Output of a DFT surrogate for materials that may not exist (not simulated directly)

Q: What does an ML model of a dielectric-dependent hybrid with spin–orbit coupling give for Ba0.5Pb0.5ZrO3/BaSnO3 on SrSnO3(001) (remark: this method failed a lab check)?
A: The ΔEv (first layer relative to the second layer) is 1.21 eV.

Task: estimate the ML-r2SCAN result for Na3MoO4Br (P4/nmm) (at T = 300 K).
Answer: isotopically pure lattice thermal conductivity 1.06 W/mK

Q: What does ML-r2SCAN give for crystalline Ag3Ta on amorphous HfO2 (remark: a learned potential made the glass)?
A: The unrelaxed W_sep is 1.82 J m⁻².

Task: estimate the ML-r2SCAN result for PrThNi4 (R3m).
Answer: compression modulus 118 GPa